Surrogate-model predictions for known or invented materials (not first-principles results).

With ML-r2SCAN meta-GGA, we obtain for SrY2O(BO3)2 [R32, No. 155] an electronic part of the relative permittivity (εel) of 2.9.

With ML-r2SCAN meta-GGA, we obtain for Rb3NbH12S3N7O7 [P222, No. 16] an electronic part of the relative permittivity (εel) of 2.7.

Calculations on Ti3Zn15Pt2O25 [P4/nmm, No. 129] with ML-r2SCAN meta-GGA yield an electronic dielectric permittivity εel (r2SCAN meta-GGA) of 5.2.

Calculations on CaTiGe2O6 [P21/c, No. 14] with ML-HSE06 hybrid DFT yield an electronic part of the relative permittivity (εel) of 3.9.

With ML-r2SCAN+U and PBEsol+U, we obtain for SrNdFe2O5 [Pmma, No. 51] an electronic part of the relative permittivity (εel) of 6.2.

Calculations on Tb2DyV6In3O24 [R3, No. 146] with ML-HSE06 hybrid DFT yield an electronic part of the relative permittivity (εel) of 3.6.

With ML-HSE06 hybrid DFT, we obtain for Ca12Lu2Cu2O17 [C2/m, No. 12] an electronic part of the relative permittivity (εel) of 3.6.

With ML-r2SCAN+U and HSE06, we obtain for NaZnF4 [P21/c, No. 14] an electronic part of the relative permittivity (εel) of 2.9.

With ML-r2SCAN and r2SCAN+rVV10, we obtain for Sc2Sn2PbS9 [P41, No. 76] an electronic part of the relative permittivity (εel) of 7.9.

Calculations on Ba3AlP3 [Cmce, No. 64] with ML-HSE06 hybrid DFT yield an electronic part of the relative permittivity (εel) of 7.3.

Calculations on Ca2Ga3BiF16 [I4132, No. 214] with ML-r2SCAN meta-GGA yield an electronic part of the relative permittivity (εel) of 2.2.

Calculations on AgCoO2 [P63/mmc, No. 194] with ML-r2SCAN+U yield an electronic part of the relative permittivity (εel) of 9.

Calculations on Al2Zn3In4O12 [P42/mbc] with ML-r2SCAN meta-GGA yield an electronic part of the relative permittivity (εel) of 3.9.

Calculations on RbGdO2 [P63/mmc, No. 194] with ML-r2SCAN meta-GGA yield an electronic part of the relative permittivity (εel) of 3.6.

Calculations on NiSiBO4 [P1, No. 1] with ML-HSE06 hybrid DFT yield an electronic part of the relative permittivity (εel) of 3.2.

Calculations on MoOF3 [P1, No. 1] with ML-r2SCAN+U and HSE06 yield an electronic part of the relative permittivity (εel) of 3.6.

With ML-HSE06 hybrid DFT, we obtain for KNa2PO4 [Pna21, No. 33] an electronic part of the relative permittivity (εel) of 2.2.

With ML-r2SCAN and r2SCAN+rVV10, we obtain for Hg2SiS4 [I-42m, No. 121] an electronic part of the relative permittivity (εel) of 6.3.

With ML-HSE06 hybrid DFT, we obtain for Rb4YCd3Cl13 [R3, No. 146] an electronic part of the relative permittivity (εel) of 2.8.

With ML-HSE06 hybrid DFT, we obtain for NaFeS2 [I-42d, No. 122] an electronic part of the relative permittivity (εel) of 5.1.

With ML-HSE06 hybrid DFT, we obtain for KNaPtP2 [Cmcm, No. 63] an electronic part of the relative permittivity (εel) of 9.

With ML-r2SCAN meta-GGA, we obtain for Li3Y2ScS6 [P3m1, No. 156] an electronic part of the relative permittivity (εel) of 5.4.

With ML-HSE06 hybrid DFT, we obtain for CrAsS [P213, No. 198] an electronic part of the relative permittivity (εel) of 12.

With ML-HSE06 hybrid DFT, we obtain for Ba2MnO3 [P-3m1, No. 164] an electronic part of the relative permittivity (εel) of 4.0.

Calculations on BeAl4As3PS [R3m, No. 160] with ML-r2SCAN meta-GGA yield an electronic dielectric permittivity εel (r2SCAN meta-GGA) of 7.4.

With ML-r2SCAN meta-GGA, we obtain for NaCuCr2O8 [C2/m] an electronic part of the relative permittivity (εel) of 5.5.

With ML-HSE06 hybrid DFT, we obtain for Al4VO7 [Cmcm, No. 63] an electronic part of the relative permittivity (εel) of 2.8.

Calculations on Sr2PtHfO6 [P21/c, No. 14] with ML-r2SCAN meta-GGA yield an electronic part of the relative permittivity (εel) of 5.2.

Calculations on Zn2PbO4 [Pbam, No. 55] with ML-r2SCAN meta-GGA yield an electronic dielectric permittivity εel (r2SCAN meta-GGA) of 5.5.

Calculations on CaAc4La2Ru3O18 [P21/c, No. 14] with ML-PBEsol+U yield an electronic part of the relative permittivity (εel) of 7.6.

Calculations on BaF4 [P42/mnm, No. 136] with ML-HSE06 hybrid DFT yield an electronic part of the relative permittivity (εel) of 2.9.

Calculations on Ba3Sr5Mg2Si5 [P1] with ML-HSE06 hybrid DFT yield an electronic part of the relative permittivity (εel) of 14.